Machine-learning estimates, not calculations

{"compound": "litharge-type SnO", "system": "first-neighbour pair formed by the In-on-Sn substitution and substitutional In on the Sn site", "method": "ML-estimated HSE06", "binding energy with pair and constituents neutral [eV]": 0.05}